ML estimates for known or invented materials

According to an ML model of the study of adsorption in HSE06+D4 (starting from r²SCAN's structures), a (12-32)-oriented surface of Pd2Al8Sc12Zr [R3m] has a ΔE_C* (HSE06+D4) of 0.61 eV.

At the ML-r²SCAN+U level, the (110) surface of InCrO4 [Cmcm] (from the bulk band edges) shows an IP of 7.04 eV.

According to ML-r2SCAN, PdSc3Si3 [C2/m] has an estimated band gap of 0.00 eV.

At the ML-r2SCAN level, BiKF4 [P3] (temperature: 300) shows an isotopically pure average lattice thermal conductivity at 300 K (r2SCAN, BTE) of 0.93 W m-1 K-1.

At the ML-HSE06 level, C19H12O2S [P-1] shows an estimated band gap of 2.87 eV.

According to ML-r2SCAN, Tl2MnS4 [Imma] has a plasma frequency ω_p of 1.56 eV.

According to ML-r²SCAN+rVV10, GeAs2O5 [Pnma] has a conduction-band effective mass of 0.88 m₀.

At the ML-r²SCAN+D4 level, the (31-1) surface of Cu3Se4 [C2/m] shows a workfunction of 5.34 eV.

According to ML-r²SCAN+rVV10, monolayer BiOCl on Cu(100) has an ideal work of separation (unrelaxed) of 0.47 J/m^2.

At the ML-r²SCAN+D3 level, a-Te0.45As0.38Al0.17 (remark: a learned potential made the glass) shows an E_form of -0.09 eV per atom.

At the ML-PBEsol level, a (010)-oriented surface of AlZn3Ba4 [Pmm2] shows a workfunction of 2.27 eV.

At the ML-r²SCAN+rVV10 level, TaAu3S4 [P-43m] shows a bulk modulus of 40.0 GPa.

At the ML-r²SCAN+rVV10 level, BL SiAs (remark: this method failed a lab check) shows a work of separation W_sep of 0.257 J/m^2.

At the ML model of a dielectric-dependent hybrid+SOC level, the AgNbO3/CaTiO3 heterojunction, (001) orientation, at the in-plane lattice constant of KTa0.75Nb0.25O3 (remark: this method failed a lab check) shows a valence-band offset (AgNbO3 minus CaTiO3) of 0.70 eV.

According to ML-r²SCAN+rVV10 with HSE06 band edges, the point defect W_Ta in TaSn2F9 [P-3m1] (remark: further charges may be stable) has a (0/-1) thermodynamic transition level above the valence band edge of 3.49 eV.

According to ML-HSE06, NiMgPbF6 [P-31c] has an ε_inf of 2.42.